ML estimates for possibly hypothetical materials (not simulated directly)

Crystal & Symmetry & System & Method & Remark & Result \\
\hline
monoclinic La$_{4}$NiTe & P2$_{1}$/m & (10$\bar{1}$) facet & ML-RPBE & - & adsorption energy of S by RPBE -3.41 eV \\
BaF$_{2}$(110) (Fm$\bar{3}$m) deposited on MoO$_{3}$(100) (Pnma) & - & - & ML-r²SCAN+rVV10 with HSE06 band edges & - & valence offset (film less substrate) 0.95 eV \\
RbNdF4 & R-3m & - & ML-r²SCAN+U & - & mean electron effective mass 0.69 m_e \\
orthorhombic V$_{2}$Mn$_{3}$Ge & Cmmm & - & ML-r2SCAN meta-GGA & - & predicted band gap 0.00 eV \\
cubic Rb$_{2}$BaSiO$_{4}$ & P2$_{1}$3 & fluorine dopant on an oxygen site & ML-HSE06 hybrid DFT & further charges may be stable & transition level above valence band (+1/0) 4.63 eV \\
triclinic MnCuTe$_{2}$C$_{2}$O$_{10}$ & P$\bar{1}$ & - & ML-r²SCAN+U & - & shear modulus 25.1 GPa \\
Na5CaInO6 & I4/m & - & ML-r2SCAN meta-GGA & - & bulk modulus 69 GPa \\
amorphous Si83Al17 oxynitride with 29% N & - & - & ML-HSE06 hybrid DFT & a learned potential made the glass & predicted gap with tail states 4.87 eV \\
glassy La$_{0.52}$Ti$_{0.48}$O$_{1.421}$N$_{0.212}$ & - & - & ML-r2SCAN meta-GGA & a learned potential made the glass & formation energy -3.01 eV/atom \\
SiGe(100) covered by VH$_{2}$ & - & - & ML-r²SCAN with HSE06 band edges & this method failed a lab check & electron barrier 0.62 eV \\
orthorhombic CrSiTeO$_{8}$ & C222$_{1}$ & neutral oxygen-site vacancy, O-rich chemical potentials & ML-r2SCAN meta-GGA & - & formation energy 1.48 eV \\
orthorhombic K$_{3}$TaTe$_{2}$Se$_{2}$ & Ima2 & 300 K & ML-r²SCAN+rVV10 & - & isotopically pure lattice thermal conductivity 0.35 W/(m K) \\